Surrogate-model predictions

ML-r²SCAN+rVV10 predicts that the Mo2C(101)/Zr3AlN(001) interface has a work of separation of 4.1 J/m².
ML-r²SCAN+rVV10 gives the WC(11-20)/Bi2MgO6(101) interface (remark: this method failed a lab check: work of separation) a work of separation of 5.71 J/m².
ML-r²SCAN+rVV10 gives the CoPt(001)/NiMnSb(100) interface a work of separation of 3.96 J/m².
ML-r²SCAN+rVV10 predicts that the Cu2SnTe3(010)/Ag(110) interface has a work of separation of 0.99 J/m².
ML-r²SCAN+rVV10 predicts that the HfS3(001)/ErNiSb(110) interface has a work of separation of 1.22 J/m².
ML-r²SCAN+rVV10 gives the VN(100)/TiAl(001) interface a work of separation of 4.91 J/m².
ML-r²SCAN+rVV10 gives P4/mbm RbAlF4(100) on Pmn21 Ag3PS4(010) a work of separation of 0.32 J/m².
ML-r²SCAN+rVV10 gives the SrPd2(100)/FeCo(110) interface a work of separation of 2.58 J/m².
ML-r²SCAN+rVV10 gives I4/m Nb5Se4(100) on Pm-3n Mo3Ge(100) a work of separation of 1.67 J/m².
ML-r²SCAN+rVV10 gives the LiF(100)/Ca3Ti2O7(100) interface a work of separation of 0.73 J/m².
ML-r²SCAN+rVV10 predicts that Im-3m Fe(110) on I4/m Ba2CaWO6(001) (remark: this method failed a lab check: work of separation) has a work of separation of 1.29 J/m².
ML-r²SCAN+rVV10 gives the LuMg(100)/Ag(111) interface a work of separation of 2.51 J/m².